These calculated values have been blurred a little, so none is exact

| Formula | Space group | Case | Functional | Remark | Result |
|---|---|---|---|---|---|
| monoclinic HfO2 | P21/c | Ba in place of one Hf atom paired with Ca in place of one Hf atom | approximate HSE06 | the host may rearrange around Ba_Hf–Ca_Hf(-2); the host may rearrange around Ba_Hf(0) | stabilization energy of the pair in Ba_Hf(0) + Ca_Hf(-2) → Ba_Hf–Ca_Hf(-2) 0.71 eV |
| rutile SnO2 | - | nearest-neighbor pair of a missing O atom and N at an O site | approximate HSE06 | N_O–v_O(+6) may not be converged; the host may rearrange around N_O–v_O(+6); N_O(+4) may not be converged; the host may rearrange around N_O(+4) | binding energy (positive if they attract) (N_O(+4) + v_O(+2) → N_O–v_O(+6)) -1.66 eV |
| α-Al2O3 | - | O vacancy beside a Si atom occupying an Al site | approximate HSE06 | Si_Al–v_O can rearrange into a lower defect | binding energy for Si_Al(+1) + v_O(+1) → Si_Al–v_O(+2) -0.51 eV |
| crystalline InGaZnO4, with Ga and Zn ordered in rows | - | Si_Ga-V_Ga pair | approximate HSE06 | Si_Ga–v_Ga can rearrange into a lower defect; the host may rearrange around v_Ga(0); v_Ga can rearrange into a lower defect | neutral-state association energy 2.36 eV |
| wurtzite GaN | - | C on N's site next to C on N's site | approximate HSE06 | - | binding energy (positive if they attract) (C_N(-1) + C_N(-1) → C_N–C_N(-2)) -0.73 eV |
| tungstenite (WS2) | P63/mmc | tungsten vacancy beside an oxygen atom occupying a sulfur site | approximate HSE06 | O_S–v_W(-3) may not be converged; v_W(-3) may not be converged | stabilization energy of the pair in O_S(0) + v_W(-3) → O_S–v_W(-3) 0.63 eV |
| HfZrO4 | Pc | Ga at a site normally held by Hf next to the Y-on-Hf substitution, an ordered alloy | approximate HSE06 | the host may rearrange around Ga_Hf–Y_Hf(0) | binding energy (positive if they attract) (between neutral defects) 0.4 eV |
| rutile TiO2 | P42/mnm | Nb on Ti's site next to interstitial H | approximate HSE06 | sensitive to the host's soft mode | binding energy associated with Nb_Ti(0) + H_i(0) → Nb_Ti–H_i(0) -0.11 eV |
| diamond cubic Si | Fd-3m | substitutional As on the Si sublattice paired with substitutional Sb on the Si sublattice | approximate HSE06 | - | equilibrium binding energy at mid-gap -0.69 eV |
| monoclinic Ga2O3 | - | aluminum on the gallium site next to titanium on the gallium site | approximate HSE06 | - | energy gain upon Al_Ga(0) + Ti_Ga(+1) → Al_Ga–Ti_Ga(+1) -0.12 eV |
| monoclinic ZrO2 | - | extra, interstitial F atom beside substitutional Cl on the O sublattice | approximate HSE06 | F_i can rearrange into a lower defect | complex binding energy for total charge 0 0.85 eV |
| tetragonal SrTiO3 | I4/mcm | Mg_Ti-V_O complex | approximate HSE06 | sensitive to the host's soft mode; the perfect host can distort, which the reference lacks | binding energy of the complex formed via Mg_Ti(-2) + v_O(+2) → Mg_Ti–v_O(0) 0.5 eV |